Sr4Si7 (C2221); ML-r2SCAN meta-GGA; intraband plasma frequency: 1.46 eV
In2SiO3 (Pnma); ML-r2SCAN meta-GGA; predicted bandgap energy: 0.87 eV
(001)-oriented PdK2F4 surface (P21/c), from the bulk band edges; ML-r2SCAN meta-GGA; ionization energy: 4.62 eV
(011)-oriented BiAg16B15Te8Se24 surface (P1); ML-r2SCAN meta-GGA; E_surf: 0.20 J/m2
MnLa2O2S2 (Cmcm); ML-r2SCAN meta-GGA (remark: without LO-TO splitting); top zone-centre optical mode: 507 cm-1
BaCa2MnPHF4 (P4/nmm), Na on Mn's site, in the growth that favours it most; ML-r2SCAN with HSE06 band edges (remark: further charges may be stable); defect formation energy at mid-gap: 0.35 eV
a-Si29.3Sr6O64.7; ML-r2SCAN+rVV10 (remark: a learned potential made the glass); density: 2.68 g/cm³
Bi2Ca6AsP (P21/c), C-on-Bi substitution (CBi); ML-HSE06 hybrid DFT (remark: further charges may be stable); (0/-1) charge transition level above the VBM: 0.76 eV
Y2La3Se6 (R-3m); ML-r2SCAN+rVV10; intraband plasma frequency: 3.06 eV
amorphous copper-zirconium-silicon alloy (48 at.% Cu, 33 at.% Zr and 19 at.% Si); ML-r2SCAN meta-GGA (remark: a learned potential made the glass; the modulus is about 15% above a fully relaxed glass's); elastic modulus (E): 113 GPa
YRh on 6H-SiC(000-1); ML-r2SCAN with HSE06 band edges (remark: this method failed a lab check); Schottky barrier height for electrons: 1.69 eV
Be15CuO16 (Cm); ML-r2SCAN meta-GGA; valence-band hole effective mass: 12.1 m_e